monoclinic Lu7Ta8SbO32 [C2] by ML-r2SCAN => atomization energy per atom 7.3 eV per atom
Ti2RhZn [P4/mmm] by ML-r2SCAN => abs. cross section per particle volume (small sphere in water, 700–1350 nm) 4.9 μm²/μm³
triclinic BaGaVO5 [P-1] by ML-r2SCAN => Debye temperature 340 K
orthorhombic Ti3ReC4 [Cmmm] by ML-r2SCAN => abs. cross section per particle volume (small sphere in water, 700–1350 nm) 8.1 μm²/μm³
hexagonal Sr3Ca2Bi3 [P63/mcm] by ML-r2SCAN+rVV10 => atomization energy per atom 3.3 eV per atom
orthorhombic Sc3NiB2 [Fmm2] by ML-r2SCAN => magnetic moment per atom 0.01 Bohr magnetons per atom
tetragonal In4Sn5Sb [P4/mmm] by ML-r2SCAN => interband contribution to ε_2 at 1.25 eV 44
orthorhombic CdIrGa4 [Cmcm] by ML-r2SCAN => ρ_0λ product 17 ×10⁻¹⁶ Ω m²
Hf2Ge(112) [I4/mcm] deposited on 4H SiC(10-10) by ML-r2SCAN+rVV10 => shortest nearest-neighbour distance across the interface 2.1 Å
rhombohedral Ca3TiTa3N8 [R-3m] by ML-r2SCAN => bulk modulus divided by modulus of rigidity 1.4
Sr2CoAuY [P4/mmm] by ML-r2SCAN => abs. cross section per particle volume (small sphere in water, 700–1350 nm) 7.5 μm²/μm³
orthorhombic V13In3 [Amm2] by ML-r2SCAN => ρ × λ (worst axis) 44 ×10⁻¹⁶ Ω m²